{"formula": "Na2Gd2HfGeI14", "sg": "P2/c", "xc": "ML-r2SCAN+rVV10", "remark": "without LO-TO splitting", "highest optical phonon frequency at Γ [1/cm]": 185}
{"formula": "Cs8CdIn10", "sg": "P4/nnc", "xc": "ML-r²SCAN", "remark": "without LO-TO splitting", "highest optical phonon frequency at Γ [1/cm]": 180}
{"formula": "Cs2Ra6Si3Au2Se9S6", "sg": "P21/m", "xc": "ML-r2SCAN+rVV10", "remark": "without LO-TO splitting", "highest optical phonon frequency at Γ [1/cm]": 555}
{"formula": "CuCd3InS5", "sg": "P1", "xc": "ML-HSE", "remark": "without LO-TO splitting", "highest optical phonon frequency at Γ [1/cm]": 330}
{"formula": "MgSc2Se4", "sg": "Fd-3m", "xc": "ML-r²SCAN", "remark": "without LO-TO splitting", "highest optical phonon frequency at Γ [1/cm]": 313}
{"formula": "CoCO3F", "sg": "P-1", "xc": "ML-r2SCAN+U", "remark": "without LO-TO splitting", "highest optical phonon frequency at Γ [1/cm]": 1541}
{"formula": "CoB12", "sg": "Fm-3m", "xc": "ML-r²SCAN", "remark": "without LO-TO splitting", "highest optical phonon frequency at Γ [1/cm]": 1131}
{"formula": "Ti2VHO6", "sg": "Pmm2", "xc": "ML-HSE", "remark": "without LO-TO splitting", "highest optical phonon frequency at Γ [1/cm]": 2415}
{"formula": "Li5Si2", "sg": "R-3m", "xc": "ML-r²SCAN", "remark": "without LO-TO splitting", "highest optical phonon frequency at Γ [1/cm]": 493}
{"formula": "ZnAg2SiSe2S2", "sg": "C2", "xc": "ML-r2SCAN+rVV10", "remark": "without LO-TO splitting", "highest optical phonon frequency at Γ [1/cm]": 495}
{"formula": "Ca2Mg2O(BO3)2", "sg": "R-3m", "xc": "ML-r2SCAN+rVV10", "remark": "without LO-TO splitting", "highest optical phonon frequency at Γ [1/cm]": 1340}
{"formula": "La2MgRhN6", "sg": "P2_1/c", "xc": "ML-PBEsol+U", "remark": "without LO-TO splitting", "highest optical phonon frequency at Γ [1/cm]": 1372}
{"formula": "Sn10Bi6O17", "sg": "R-3m", "xc": "ML-r²SCAN", "remark": "without LO-TO splitting", "highest optical phonon frequency at Γ [1/cm]": 665}
{"formula": "TcCdSi", "sg": "I4mm", "xc": "ML-r²SCAN", "remark": "without LO-TO splitting", "highest optical phonon frequency at Γ [1/cm]": 368}
{"formula": "Mg2Al3ZnN5", "sg": "R3m", "xc": "ML-r²SCAN", "remark": "without LO-TO splitting", "highest optical phonon frequency at Γ [1/cm]": 824}
{"formula": "Na2WTe4O12", "sg": "C2/c", "xc": "ML-r²SCAN", "remark": "without LO-TO splitting", "highest optical phonon frequency at Γ [1/cm]": 893}